Rough figures, taken from calculations and perturbed at random

{"formula": "m-HfO2", "case": "one Ta atom in place of a host Hf atom and Al occupying one Hf site on neighbouring sites", "xc": "approximate HSE06", "remark": "the host may rearrange around Al_Hf–Ta_Hf(+2); the host may rearrange around Al_Hf(+1)", "binding energy associated with Al_Hf(+1) + Ta_Hf(+1) → Al_Hf–Ta_Hf(+2) [eV]": -0.11}
{"formula": "wurtzite GaN", "case": "Mg on Ga's site next to S on N's site", "xc": "approximate HSE06", "binding energy (positive if they attract) (Fermi level at the conduction band's bottom) [eV]": 0.55}